# Neural-network predictions for possibly hypothetical materials (not first-principles results)

When Fr$_{6}$Cs$_{2}$RbAl$_{3}$F$_{18}$ (I4$_{1}$/a, No. 88) is calculated with ML-r²SCAN, the ΔE to next CB is 1.10 eV.